Compound; Space group; Theory; Result
monolayer α-In2Se3 (octahedral In down) on NiSi2(111); -; ML-r²SCAN+rVV10; unrelaxed work of separation W_sep 0.80 J/m2
tetragonal Zn8Ag3BiRh2; I-4m2; ML-r2SCAN; bulk modulus K 107 GPa